Predictions of a model fitted to DFT for materials that may not exist.

## LaTi₃O₆ (lanthanum titanium oxide) (P2₁/c), V(O)× defect, O-rich regime
ML-DFT (r2SCAN) results
energy of formation: 6.2 eV

## SrAgAsO₄ (Cmcm), Cr(As) defect
ML-DD-RSH-CAM results
remark: further charges may be stable
(0/+1) charge transition level above the VBM: 1.7 eV

## Hf-Fe-Zn compound Hf₂Fe₃Zn (P6₃/mmc), (10-12) surface plane
ML-DFT (r2SCAN) results
specific surface energy: 2.4 J m⁻²

## VGe₂/AlAs(001) Schottky contact
ML-DFT (r2SCAN) results
specific interface energy γ_i: 1.2 J m⁻²

## Ba₂MgWO₆ (barium magnesium tungsten oxide) (Fm-3m), Cr(Mg) defect
ML-hybrid DFT (HSE06) results
remark: further charges may be stable
(0/+1) charge transition level above the VBM: 3.6 eV

## Mg₂CdSb₂ (magnesium cadmium antimonide) (P2₁/c)
ML-r2SCAN+rVV10 results
m_e*: 0.3 m_e

## Ni₃GeP (Cm)
ML-DFT (r2SCAN) results
ω_p: 3.9 eV

## Pd/Ga₂AsSb(110) Schottky contact
ML-DFT (r2SCAN) results
specific interface energy γ_i: -2.1 J m⁻²

## In₀.₂₅Ga₀.₇₅P/GaAs₀.₄₃₇₅P₀.₅₆₂₅ interface, pseudomorphic on GaAs(110)
ML-HSE06+SOC results
remark: this method failed a lab check
conduction band lineup (GaAs₀.₄₃₇₅P₀.₅₆₂₅ measured from In₀.₂₅Ga₀.₇₅P): 0.0 eV

## Al(110)–monolayer GaS interface
ML-r2SCAN+rVV10 with HSE06 band edges results
remark: this method failed a lab check
n-type barrier height: 0.5 eV

## In₀.₅Ga₀.₅As/AlAs interface, pseudomorphic on GaAs(001)
ML-HSE06+SOC results
remark: this method failed a lab check
valence band lineup (In₀.₅Ga₀.₅As measured from AlAs): 0.8 eV

## SrLa₂O₄ (strontium lanthanum oxide) (Fd-3m)
ML-r2SCAN+rVV10, averaged at 300 K results
average effective mass of holes: 2.9 m_e

## Cs₂TaOF₅ (I4mm)
ML-r2SCAN+rVV10 results
m_e*: 13 m_e

## RaSr2Te3 (P-3m1), (10-14) surface, from the bulk band edges
ML-hybrid DFT (HSE06) results
ionisation energy: 4.8 eV

## Zr-Pd-Sn compound ZrPd₆Sn (P4/mmm), (113) surface plane
ML-r2SCAN+rVV10 results
WF: 4.6 eV

## Pt₃Pb/AlAs(001) Schottky contact
ML-DFT (r2SCAN) results
specific interface energy γ_i: -0.7 J m⁻²